About these data: all values are estimated by a machine-learned model of the named method and are neither calculated nor measured. Some random noise has been added.

Based on surrogate HSE06 hybrid DFT, the interstitial trapping energy (energy before capture minus energy after, neutral charge states throughout) for interstitial Mn trapped by a dopant-vacancy complex of composition S3V in diamond cubic Si (Fd-3m) is estimated at 1.25 eV.
Modelling the Hf_Ge–Zn_i pair in α-Ge with surrogate HSE06 hybrid DFT, one finds that the pair binding energy (neutral defects, isolated defects minus complex) is about 1.0 eV.
With exchange and correlation described by surrogate HSE06 hybrid DFT, the binding energy E$_b$ (positive means attraction) for neutral defects for a defect pair of nickel in an interstitial position and fluorine in an interstitial position in zinc-blende Si$_{0.5}$Ge$_{0.5}$ (No. 216, compositionally ordered alloy) is 1.14 eV.
We consider Se_Si-Sᵢ in zinc blende SiGe (F4̄3m, cubic, an ordered alloy), for which the surrogate HSE06 hybrid DFT association energy (energy released on pairing) for neutral defects is 1.13 eV.
The surrogate HSE06 hybrid DFT result for the pair binding energy for neutral pair from neutral constituents (energy released on pairing) of H_i-Sn_Si in zinc-blende Si0.5Ge0.5 (ordered alloy phase) is 0.4 eV.
